ML-r²SCAN gives Mn2Ir2Zn (107) [I4/mmm, tetragonal] a surface energy per unit area of 1.97 J/m^2. ML-r²SCAN predicts that LiDy2Ir2 (112) [Immm, orthorhombic] has a surface energy per unit area of 1.28 J/m^2.